A fitted model's guesses for materials that may not exist

We ran ML-r²SCAN on Mn$_{4}$P$_{6}$N$_{12}$Se (space group I$\bar{4}$3m, No. 217) and found that its hole density of states mass is 7 m_e. We ran ML-r2SCAN+rVV10 on ordered LaMnInSe$_{0.75}$S$_{2.25}$ (space group P$\bar{1}$, No. 2) and found that its hole density of states mass is 2.5 m_e.